Machine-learning estimates, not calculations

{"formula": "monoclinic HfO2", "sg": "P21/c", "case": "In_Hf-Nb_Hf pair", "xc": "ML-predicted HSE06", "remark": "shallow levels aren't counted", "location of ε(0/-1) above the valence band edge [eV]": 4.02}